Properties predicted by machine learning (not first-principles results)

We ran ML-DD-RSH-CAM on Mn on Si's site in Cd2Si2AsP3 (C2) (remark: further charges may be stable) and found that its (0/-) thermodynamic transition level above the valence band edge is 0.6 eV.

When oxygen-site nitrogen in SrO2 (strontium peroxide) (C2/c, No. 15) is calculated with ML-DD-RSH-CAM (remark: further charges may be stable), the (0/-) thermodynamic transition level above the valence band edge is 4.8 eV.

We ran ML-DFT-HSE06 on indium-site tin in In3AgP2Se2 (P-4m2, No. 115) (remark: further charges may be stable) and found that its (0/-) thermodynamic transition level above the valence band edge is 1.2 eV.

When magnesium-site lithium in magnesium cadmium telluride MgCd4Te5 (R3m, No. 160) is calculated with ML-DFT-HSE06 (remark: further charges may be stable), the (0/-) thermodynamic transition level above the valence band edge is 0.1 eV.

When tin-site iron in orthorhombic magnesium tin nitride is calculated with ML-r²SCAN with HSE06 band edges (remark: further charges may be stable), the (0/-) thermodynamic transition level above the valence band edge is 1.7 eV.

When a nitrogen vacancy defect in barium aluminum nitride Ba3AlN3 (P21/c, No. 14) is calculated with ML-DFT-HSE06 (remark: further charges may be stable), the (0/-) thermodynamic transition level above the valence band edge is 2.4 eV.

When molybdenum-site niobium in Mo4La3O16F (P-1, No. 2) is calculated with ML-DFT-HSE06 (remark: further charges may be stable), the (0/-) thermodynamic transition level above the valence band edge is 1.2 eV.

When antimony-site tin in GaMg2SbN4 (Pmn21, No. 31) is calculated with ML-DFT-HSE06 (remark: further charges may be stable), the (0/-) thermodynamic transition level above the valence band edge is 0.7 eV.

When antimony-site tin in Sb2Te3 (antimony tritelluride) (R-3m, No. 166) is calculated with ML-r²SCAN+rVV10 with HSE06 band edges (remark: further charges may be stable), the (0/-) thermodynamic transition level above the valence band edge is 0.0 eV.

When N on S's site in Na4Si2S5 (P-1) is calculated with ML-DD-RSH-CAM (remark: further charges may be stable), the (0/-) thermodynamic transition level above the valence band edge is 1.9 eV.

When oxygen-site nitrogen in LaOF (lanthanum oxyfluoride) (P4/nmm, No. 129) is calculated with ML-DFT-HSE06 (remark: further charges may be stable), the (0/-) thermodynamic transition level above the valence band edge is 2.2 eV.

We ran ML-r²SCAN+rVV10 with HSE06 band edges on Na vacancy in KNaS (P4/nmm) (remark: further charges may be stable) and found that its (0/-) thermodynamic transition level above the valence band edge is 1.1 eV.